According to ML-hybrid DFT (HSE06), Ni_S in ScS2 (#15) (remark: further charges may be stable) has a (0/+) CTL above the VBM of 0.89 eV.
At the ML-hybrid DFT (HSE06) level, Al on Be's site in Mg4BeS5 (I-4) (remark: further charges may be stable) shows a (0/+) CTL above the VBM of 4.34 eV.
At the ML-DD-RSH-CAM level, V_O in gadolinium oxide (#167) (remark: further charges may be stable) shows a (0/+) CTL above the VBM of 4.95 eV.
According to ML-hybrid DFT (HSE06), interstitial N in Mg4Sc2Ta2C3N12 (C2/m) (remark: further charges may be stable) has a (0/+) CTL above the VBM of 0.87 eV.
At the ML-hybrid DFT (HSE06) level, V_Sb in β-lithium antimonide (remark: further charges may be stable) shows a (0/+) CTL above the VBM of 1.06 eV.
At the ML-r²SCAN+rVV10 with HSE06 band edges level, La_Hg in HgZn2Se3 (#9) (remark: further charges may be stable) shows a (0/+) CTL above the VBM of 1.41 eV.
At the ML-hybrid DFT (HSE06) level, Si_Ga in Y4Ga4O11 (#1) (remark: further charges may be stable) shows a (0/+) CTL above the VBM of 2.55 eV.
At the ML-hybrid DFT (HSE06) level, Se_Ge in germanium diselenide (#14) (remark: further charges may be stable) shows a (0/+) CTL above the VBM of 0.67 eV.
At the ML-r²SCAN+rVV10 with HSE06 band edges level, H_i in vanadyl phosphate (#85) (remark: further charges may be stable) shows a (0/+) CTL above the VBM of 2.04 eV.
At the ML-hybrid DFT (HSE06) level, Ba on Rb's site in Rb2PdF6 (Fm-3m) (remark: further charges may be stable) shows a (0/+) CTL above the VBM of 3.17 eV.
According to ML-r²SCAN+rVV10 with HSE06 band edges, C_Mg in Mg3CdS4 (#31) (remark: further charges may be stable) has a (0/+) CTL above the VBM of 1.89 eV.
At the ML-DD-RSH-CAM level, Cl_O in Gd2BiAuO6 (#2) (remark: further charges may be stable) shows a (0/+) CTL above the VBM of 2.08 eV.
At the ML-r²SCAN+rVV10 with HSE06 band edges level, Y on Cr's site in Y3CrS6 (Pnnm) (remark: further charges may be stable) shows a (0/+) CTL above the VBM of 0.03 eV.
At the ML-DD-RSH-CAM level, Nb_i in Sr2NbP3 (#15) (remark: further charges may be stable) shows a (0/+) CTL above the VBM of 0.85 eV.
At the ML-r²SCAN+rVV10 with HSE06 band edges level, V_P in In27P26N (#216) (remark: further charges may be stable) shows a (0/+) CTL above the VBM of 0.92 eV.
According to ML-hybrid DFT (HSE06), Br on O's site in NiTm2O4 (Pnma) (remark: further charges may be stable; 4f levels left out) has a (0/+) CTL above the VBM of 3.26 eV.